Surrogate-model predictions

ML-estimated r2SCAN+rVV10 run on BaAgP(10-10)/CuPN2(101) interface finished: work of separation = 2.12 J/m²
ML-estimated r2SCAN+rVV10 run on Mo5Ge3(110)/trigonal SiO2(10-11) interface (remark: this method failed a lab check: work of separation) finished: work of separation = 2.84 J/m²
ML-estimated r2SCAN+rVV10 run on Cu2CdSnS4(001)/BaMoO4(001) interface finished: work of separation = 0.51 J/m²
ML-estimated r2SCAN+rVV10 run on rhombohedral LaAlO3(10-14)/CaMoO4(001) interface finished: work of separation = 1.02 J/m²
ML-estimated r2SCAN+rVV10 run on Pm-3n V3Ge(110) on I4/m Ta4N5(001) finished: work of separation = 4.19 J/m²
ML-estimated r2SCAN+rVV10 run on R-3c Ni3C(11-23) on R-3m RbHoO2(10-14) (remark: this method failed a lab check: work of separation) finished: work of separation = 1.19 J/m²
ML-estimated r2SCAN+rVV10 run on TiAlN2(001) [rock salt (100)]/VFeSb(100) interface (remark: this method failed a lab check: work of separation) finished: work of separation = 3.12 J/m²
ML-estimated r2SCAN+rVV10 run on Pm-3m SrTl(111) on I4/mcm Mo5Ge3(110) finished: work of separation = 1.98 J/m²
ML-estimated r2SCAN+rVV10 run on CaH2(001)/MoO3(100) interface finished: work of separation = 0.74 J/m²
ML-estimated r2SCAN+rVV10 run on Ca(111) on top of ReB2(10−10) (remark: this method has passed no lab check, and failed one on pairs that react) finished: work of separation = 2.9 J/m²
ML-estimated r2SCAN+rVV10 run on Ti2AlC(0001)/bcc W(100) interface finished: work of separation = 4.76 J/m²
ML-estimated r2SCAN+rVV10 run on LiO(11-20)/Sc2Se3(001) interface finished: work of separation = 1.36 J/m²
ML-estimated r2SCAN+rVV10 run on NdRhO3(100)/Cr2O3(01-12) interface finished: work of separation = 1.86 J/m²
ML-estimated r2SCAN+rVV10 run on Sn(101)/Ca2SnO4(010) interface (remark: this method failed a lab check: work of separation) finished: work of separation = 1.26 J/m²
ML-estimated r2SCAN+rVV10 run on Mo2B(211)/NbPd3(112) interface finished: work of separation = 4.26 J/m²
ML-estimated r2SCAN+rVV10 run on AuSn(0001)/SrSn(010) interface finished: work of separation = 1.81 J/m²
ML-estimated r2SCAN+rVV10 run on Pmc21 AlGaN2(100) [wurtzite (11-20)] on Fm-3m CeO2(110) finished: work of separation = 1.96 J/m²
ML-estimated r2SCAN+rVV10 run on MnAl(001)/BAs(110) interface (remark: this method failed a lab check: work of separation) finished: work of separation = 2.73 J/m²
ML-estimated r2SCAN+rVV10 run on Ba2ZnBi2(011)/CaIn2P2(0001) interface finished: work of separation = 1.38 J/m²
ML-estimated r2SCAN+rVV10 run on Hf3Ge2(110)/TiSi2(010) (Cmcm) interface finished: work of separation = 3.62 J/m²
ML-estimated r2SCAN+rVV10 run on AlB2-type YSi2(10-10)/Cu3Au(100) interface finished: work of separation = 3.19 J/m²
ML-estimated r2SCAN+rVV10 run on Pm-3m TaIr3(110) on Im-3m Fe(110) finished: work of separation = 5.03 J/m²
ML-estimated r2SCAN+rVV10 run on TaAs(001)/rhombohedral GeTe(11-20) interface (remark: this method failed a lab check: work of separation) finished: work of separation = 2.67 J/m²
ML-estimated r2SCAN+rVV10 run on TiO(20-1)/NiTe2(0001) interface finished: work of separation = 1.61 J/m²
ML-estimated r2SCAN+rVV10 run on V6Si5(011)/YGe(010) interface finished: work of separation = 2.47 J/m²
ML-estimated r2SCAN+rVV10 run on TiGa3(001)/BaSb2O6(10-12) interface (remark: this method failed a lab check: work of separation) finished: work of separation = 2.18 J/m²
ML-estimated r2SCAN+rVV10 run on NbB(111)/Sc3InN(110) interface finished: work of separation = 2.79 J/m²
ML-estimated r2SCAN+rVV10 run on PdCoO2(0001)/Fe2B(211) interface finished: work of separation = 4.94 J/m²
ML-estimated r2SCAN+rVV10 run on TaP(103)/PtSe2(0001) interface finished: work of separation = 0.54 J/m²
ML-estimated r2SCAN+rVV10 run on Zn(0001) on Sb2O3(100) (valentinite structure) (remark: this method failed a lab check: a work of adhesion's change between two substrates) finished: work of separation = 0.19 J/m²
ML-estimated r2SCAN+rVV10 run on Mo(110)/HfMo2(111) interface finished: work of separation = 5.74 J/m²
ML-estimated r2SCAN+rVV10 run on MgB2(0001)/Cu3Au(111) interface finished: work of separation = 3.51 J/m²